ML-HSE06 gives an Al1 P3 Sr3(100) slab (Pnma, orthorhombic) (from the bulk band edges) an E_vac − E_VBM of 3.40 eV. ML-HSE06 gives a Ba5 Bi2 O11(30-1) slab (C2, monoclinic) (from the bulk band edges) an E_vac − E_VBM of 5.06 eV. ML-HSE06 predicts that a C13H13OP(010) slab (Pc, monoclinic) (from the bulk band edges) has an E_vac − E_VBM of 5.97 eV. ML-r2SCAN gives the (001) surface of Na2SrCeO4 (P2/m) (from the bulk band edges) an E_vac − E_VBM of 3.17 eV. ML-HSE06 gives a (201)-oriented surface of Ba3V2O8 (barium orthovanadate) (Cmce, orthorhombic) (from the bulk band edges) an E_vac − E_VBM of 7.37 eV. ML-r2SCAN gives the (100) surface of Mg4P6ON12 (I-43m) (from the bulk band edges) an E_vac − E_VBM of 6.40 eV. ML-HSE06 predicts that a (100)-oriented surface of TaO2 (tantalum dioxide) (P21/c, monoclinic) (from the bulk band edges) has an E_vac − E_VBM of 4.56 eV. ML-HSE06 gives a F2 O6 S2 Sn1(11-1) slab (P21/c, monoclinic) (from the bulk band edges) an E_vac − E_VBM of 8.18 eV. ML-HSE06 gives an O4 Rh1 Sb1(010) slab (Pnc2, orthorhombic) (from the bulk band edges) an E_vac − E_VBM of 8.17 eV. ML-r2SCAN gives a Be1 Cu2 S3 Se1 Si1(010) slab (Cm, monoclinic) (from the bulk band edges) an E_vac − E_VBM of 5.45 eV. ML-HSE06 predicts that the (01-12) surface of ZrNbF6 (R-3m) (from the bulk band edges) has an E_vac − E_VBM of 4.79 eV. ML-r2SCAN gives the (11-20) surface of ZnGeO3 (R-3) (from the bulk band edges) an E_vac − E_VBM of 8.21 eV. ML-HSE06 gives the (120) surface of K2CdSnO4 (I-4) (from the bulk band edges) an E_vac − E_VBM of 5.56 eV. ML-HSE06 predicts that the (010) surface of LiPr4IrO8 (Cmmm) (from the bulk band edges) (remark: 4f levels left out) has an E_vac − E_VBM of 4.09 eV. ML-r2SCAN predicts that a Cd1 Mg2 O12 Si3 Zn3(010) slab (I212121, orthorhombic) (from the bulk band edges) has an E_vac − E_VBM of 7.36 eV. ML-r2SCAN predicts that a (100)-oriented surface of MoSe3 (molybdenum triselenide) (Pna21, orthorhombic) (from the bulk band edges) has an E_vac − E_VBM of 5.25 eV. ML-r2SCAN predicts that a Ni1 Pb1 Ti1(331) slab (F-43m, cubic) (from the bulk band edges) has an E_vac − E_VBM of 4.34 eV. ML-r2SCAN+rVV10 gives the (10-2) surface of Sc2S3 (P21/m) (from the bulk band edges) an E_vac − E_VBM of 6.41 eV. ML-HSE06 gives a (001)-oriented surface of RbMnO4 (rubidium permanganate) (Pnma, orthorhombic) (from the bulk band edges) an E_vac − E_VBM of 8.55 eV. ML-r2SCAN+U predicts that the (3-1-21) surface of MnPdSeO6 (P-31c) (from the bulk band edges) has an E_vac − E_VBM of 7.23 eV. ML-r2SCAN gives the (001) surface of SrO2 (P1) (from the bulk band edges) an E_vac − E_VBM of 4.57 eV. ML-r2SCAN gives the (10-11) surface of LiSr3OsO6 (R-3c) (from the bulk band edges) an E_vac − E_VBM of 3.51 eV. ML-r2SCAN+U predicts that a Cr1 Mo1 O6 Sr2(111) slab (C2/m, monoclinic) (from the bulk band edges) has an E_vac − E_VBM of 4.53 eV. ML-HSE06 predicts that a Ca1 O2 Pb1 Se2 Zn2(0001) slab (P3m1, trigonal) (from the bulk band edges) has an E_vac − E_VBM of 5.15 eV.